# Surrogate-model predictions for real and hypothetical materials

Calculations on 1L Bi₂Se₃ supported on Cd (0001) with ML-r²SCAN+rVV10 with HSE06 band edges (remark: this method failed a lab check) yield an electron Schottky barrier of -0.87 eV.

Calculations on the In₀.₅Ga₀.₅Sb–AlAs₀.₁₂₅Sb₀.₈₇₅ heterointerface grown on In₀.₃₇₅Ga₀.₆₂₅Sb(110) with ML-HSE06 + SOC (remark: this method failed a lab check) yield a valence-band edge of In₀.₅Ga₀.₅Sb above that of AlAs₀.₁₂₅Sb₀.₈₇₅ of 0.47 eV.

Calculations on Ag₂BaSn₂Te₄ [#166] with ML-r²SCAN yield an ε∞ of 15.3.

With ML-r²SCAN+rVV10, we obtain for cubic SrS (100)/hexagonal GaN (10-10) (remark: this method failed a lab check) an ideal work of separation of 0.80 J/m^2.

With ML-r²SCAN, we obtain for KB₃CN₂ [#63] an average lattice thermal conductivity κL at 300 K without isotope scattering (Boltzmann transport equation, r2SCAN) of 35 W/(m K).

Calculations on the SrB₂C₂(001) surface [#5] (from the bulk band edges) with ML-r²SCAN yield a valence band maximum below the vacuum level of 2.02 eV.

With ML-r²SCAN, we obtain for Au7Ta3O18 [P1] a predicted band gap of 1.16 eV.

Calculations on F on O's site in CuRhO2 [R-3m] with ML-HSE (remark: further charges may be stable) yield a (0/−) acceptor level above the valence band of 1.72 eV.

Calculations on Rb₂CuO₂ [#139] with ML-r²SCAN yield a hole effective mass of 8.4 m_0.

With ML-r²SCAN, we obtain for the full-Heusler Co₂MnGe(110) surface an E_vac − EF of 4.62 eV.

With ML-r²SCAN, we obtain for Si₀.₂₇₉B₀.₄₅₃N₀.₂₆₇:H glass (14 at.% H, ρ = 2.310 g/cm³) (remark: a learned potential made the glass) a static k value of 12.0.

Calculations on Cu₂As deposited on Si (100), with interfacial Te with ML-r²SCAN yield an interface energy of 0.52 J/m^2.

Calculations on a dilute Sn solute in Nb [Im-3m] with ML-r²SCAN yield an enthalpy of dissolution of the solute from its elemental form of -0.80 eV.

Calculations on the Y₂V₂B₃(31-1) surface [#12] with ML-GGA-PBEsol yield an E_vac − EF of 3.46 eV.

Calculations on Ti3Cu4 on InP(001) with ML-r²SCAN yield an interface energy of -0.79 J/m^2.

With ML-r²SCAN+rVV10, we obtain for 1L PtTe₂ supported on Re (0001) an unrelaxed work of separation W_sep of 1.73 J/m^2.